LiEuMoO3 (space group I4mm), (100) surface; ML-r2SCAN+rVV10; γ_surf 1.37 J/m^2
Fd-3m La2Hf2O7(110)/P-3m1 HfSe2(0001); ML-r2SCAN+rVV10 with HSE06 band edges; VBM of La2Hf2O7 relative to HfSe2 -0.80 eV